Estimates, from a fitted model

# ML-estimated highest Raman-active frequency [cm⁻¹]; ML-estimated Debye temperature [K]; ML-estimated T_m [K]
CuK4Si2O7, 996 383 1326
cesium lithium holmium chloride Cs2LiHoCl6, 282 195 1024
TiAs2, 311 442 1522
HoTlO2, 478 250 1703
Mn3Te0.6W0.4O6, 766 426 1648
barium calcium rhodium oxide Ba2CaRhO6, 709 390 1896
Gd2FeTeO6, 729 334 1608
gadolinium oxide GdO (Fm-3m, No. 225), 292 365 2848
HSeCN, 4074 180 369
K2LiSc0.98Cr0.02F6, 530 431 1172
NdCr3(BO3)4, 1316 641 1852
SnHg5RhAu6, 172 135 784
GaCd3Sr3Cs3Sb6, 187 167 1086
Ce2Zn6C3, 587 351 1394
Mn0.18Fe0.82CO3, 1469 494 1184
manganese iron rhenium oxide MnFe2Re2O8, 753 391 1470